Surrogate-model predictions

Within ML-HSE06+SOC, the Cd0.8125Zn0.1875Se/Hg0.4375Cd0.5Mg0.0625Se heterojunction, pseudomorphic on GaSb(001) (remark: this method failed a lab check) is found to have a hole barrier from the first layer into the second of -0.16 eV.
the Ge0.90625Si0.09375/Ga0.9375In0.0625As heterojunction, pseudomorphic on GaAs(110) was studied in ML-HSE06+SOC (remark: this method failed a lab check), where its hole barrier from the first layer into the second equals 0.50 eV.
the Ga0.75In0.25N/Ga0.8125In0.1875N heterojunction, pseudomorphic on ZnO(0001) was studied in ML-HSE06+SOC (remark: this method failed a lab check), where its hole barrier from the first layer into the second equals 0.05 eV.
the GaSb/In0.625Al0.375As0.8125Sb0.1875 heterojunction, pseudomorphic on In0.125Al0.875Sb(001) was studied in ML-HSE06+SOC (remark: this method failed a lab check), where its hole barrier from the first layer into the second equals 0.48 eV.
the Ga0.5Al0.5As/In0.3125Pt0.6875 heterojunction, pseudomorphic on Si0.5Ge0.5(001) was studied in ML-HSE06+SOC (remark: this method failed a lab check), where its hole barrier from the first layer into the second equals -0.02 eV.
ZnTe/Zn0.875Mg0.125Te on ZnTe(001) was studied in ML-HSE06+SOC (remark: this method failed a lab check), where its hole barrier from the first layer into the second equals 0.09 eV.
Within ML-HSE06+SOC, In0.5625Al0.4375As/In0.625Ga0.375P on GaAs(001) (remark: this method failed a lab check) is found to have a hole barrier from the first layer into the second of 0.39 eV.
the In0.5625Al0.4375As0.75P0.25/Cd0.6875Mg0.3125S0.75Te0.25 heterojunction, pseudomorphic on InP(001) was studied in ML-HSE06+SOC (remark: this method failed a lab check), where its hole barrier from the first layer into the second equals 0.53 eV.
Within ML-HSE06+SOC, the Ga0.625In0.375As/In0.4375Al0.5625As0.5P0.5 heterojunction, pseudomorphic on GaAs(001) (remark: this method failed a lab check) is found to have a hole barrier from the first layer into the second of 0.60 eV.
Within ML-HSE06+SOC, the GaSb0.9375As0.0625/Zn0.875Mg0.125S0.0625Se0.9375 heterojunction, pseudomorphic on In0.1875Al0.8125As(110) (remark: this method failed a lab check) is found to have a hole barrier from the first layer into the second of 2.09 eV.
the Ge0.65625Si0.34375/Al0.875In0.125As heterojunction, pseudomorphic on Si0.25Ge0.75(001) was studied in ML-HSE06+SOC (remark: this method failed a lab check), where its hole barrier from the first layer into the second equals 0.71 eV.
the GaSb/Al0.875Ga0.125P heterojunction, pseudomorphic on GaAs(001) was studied in ML-HSE06+SOC (remark: this method failed a lab check), where its hole barrier from the first layer into the second equals 1.91 eV.
Within ML-HSE06+SOC, the AlP0.0625As0.9375/Hg0.1875Zn0.8125S0.5Se0.5 heterojunction, pseudomorphic on In0.25Ga0.75As(001) (remark: this method failed a lab check) is found to have a hole barrier from the first layer into the second of 0.44 eV.
the In0.125Ga0.875As0.625Sb0.375/AlSb0.4375As0.5625 heterojunction, pseudomorphic on InP(001) was studied in ML-HSE06+SOC (remark: this method failed a lab check), where its hole barrier from the first layer into the second equals 0.46 eV.
Al0.1875Ga0.8125P/MgS0.875Te0.125 on GaAs(001) was studied in ML-HSE06+SOC (remark: this method failed a lab check), where its hole barrier from the first layer into the second equals 1.16 eV.
Within ML-HSE06+SOC, the GaAs/In0.25Al0.75As0.375P0.625 heterojunction, pseudomorphic on Si0.90625Sn0.09375(001) (remark: this method failed a lab check) is found to have a hole barrier from the first layer into the second of 0.68 eV.
Within ML-HSE06+SOC, the Ga0.4375Al0.5625N/Al0.875In0.125N heterojunction, pseudomorphic on AlN(0001) (remark: this method failed a lab check) is found to have a hole barrier from the first layer into the second of -0.02 eV.
the Al0.125Ga0.875As0.5625Sb0.4375/Ga0.4375In0.5625As heterojunction, pseudomorphic on GaAs(001) was studied in ML-HSE06+SOC (remark: this method failed a lab check), where its hole barrier from the first layer into the second equals 0.33 eV.
the GaSb/Cd0.625Mg0.375S0.25Se0.1875Te0.5625 heterojunction, pseudomorphic on GaSb(001) was studied in ML-HSE06+SOC (remark: this method failed a lab check), where its hole barrier from the first layer into the second equals 1.19 eV.
Within ML-HSE06+SOC, the Hg0.125Zn0.4375Cd0.4375S0.4375Te0.5625/In0.1875Ga0.8125As0.6875Sb0.3125 heterojunction, pseudomorphic on GaAs(001) (remark: this method failed a lab check) is found to have a hole barrier from the first layer into the second of -0.56 eV.
Within ML-HSE06+SOC, In0.125Al0.6875Ga0.1875N/In0.3125Al0.6875N on Al0.75Ga0.25N(0001) (remark: this method failed a lab check) is found to have a hole barrier from the first layer into the second of -0.36 eV.
the Si/GaSb0.5P0.5 heterojunction, pseudomorphic on MgS(110) was studied in ML-HSE06+SOC (remark: this method failed a lab check), where its hole barrier from the first layer into the second equals -0.41 eV.
In0.75Ga0.25As/Cd0.3125Mg0.6875S on GaSb(110) was studied in ML-HSE06+SOC (remark: this method failed a lab check), where its hole barrier from the first layer into the second equals 1.75 eV.
the In0.3125Ga0.6875As0.625P0.375/AlP heterojunction, pseudomorphic on GaAs0.8125P0.1875(110) was studied in ML-HSE06+SOC (remark: this method failed a lab check), where its hole barrier from the first layer into the second equals 0.96 eV.